Surrogate-model predictions

With ML-predicted HSE, we obtain for vacancy-assisted diffusion of substitutional yttrium on carbon sites in 4H-SiC (+3 charge state) a migration barrier of 5.16 eV.